These calculated values have been blurred a little, so none is exact

## Al1 As1, Te–H defect pair (Te_As–Hᵢ)
approximate HSE06 results
association energy (Fermi level in the middle of the gap, > 0 is attractive): 0.88 eV

## m-HfO₂, Ti–Zr defect pair (Ti_Hf–Zr_Hf)
approximate HSE06 results
association energy (neutral defects, > 0 is attractive): -0.45 eV